Estimates, from a fitted model

For each compound: ML-estimated lattice thermal conductivity [W m⁻¹ K⁻¹]; ML-estimated Debye temperature θ_D [K]; ML-estimated volume per atom [Å³]; ML-estimated formation enthalpy [eV/atom]; ML-estimated melting temperature T_m [K]
CdTi(PtSb)2 is 2.8 237 20.7 -0.66 1290
Pr0.85Mn3.9Zn0.1Sb12 is 1.1 253 24.3 -0.25 1065
Mg3Sb1.5Bi0.49Te0.006B0.004 is 0.78 206 26.5 -0.45 1206
PTaCo is 11 424 12.64 -0.8 2027
BaMg2Bi1.9Sb0.1 is 3.9 212 33.5 -0.72 1261
Co2MnBi is 7.7 265 14.81 0.01 1302
Cs2BeSiS4 is 1.1 190 28.0 -1.4 1214
MgZr(NiSb)2 is 3.5 343 18.51 -0.69 1474
O7AsTb3 is 2.1 424 13.28 -3.3 2059
TiZnC is 12 544 12.03 -0.55 1866
P2Se2.82S0.18 is 1.3 182 25.5 -0.14 601
Pt0.99Rh0.01As2 is 19 372 17.66 -0.61 1613
VRhSb is 5.4 290 17.72 -0.40 1479
Ba3InP3 (Cmce) is 1.2 224 31.4 -1.1 1447
CoGe2.7C0.3 is 3.5 385 14.91 -0.02 1004
CaS4HgCu2 is 1.1 227 20.9 -0.76 1144
K3SmSb2S8 is 0.8 193 28.5 -1.1 975
Ba0.92Ru4Sb2.408Mg9.632 (#204) is 2.2 286 20.5 -0.34 1209
CdVP is 7.2 324 16.46 -0.45 1396
Gd6Ta4In43 is 1.3 189 24.2 -0.25 1016
Cu0.006Ag0.004Bi2Te2Se is 0.9 163 32.3 -0.21 876
Ca0.3Yb0.7Cd2Sb2 is 1.2 181 28.1 -0.49 1079
In1.83Ga0.17HgSe4 is 1.2 174 27.8 -0.55 1124
BaBi2Te2 is 0.9 151 36.8 -0.8 1097
CuNiTe2 is 2.5 219 20.2 -0.21 1037
CeNi0.24Co0.56Bi2.03 is 1.3 182 26.1 -0.59 1278
K13Zn7As9 is 1.4 229 29.8 -0.53 1061
LaMg2Tl2 is 2.8 198 26.4 -0.36 1062
Sr0.95Fe3.8Er0.2Sb12 is 1.5 286 22.9 -0.22 1163
GeBi3YbS7 is 0.71 206 23.9 -0.72 1170
MnBi2Te is 1.1 128 29.3 -0.24 844
La0.89Co0.02Fe3.98Sb12.02 is 1.5 311 22.4 -0.22 1218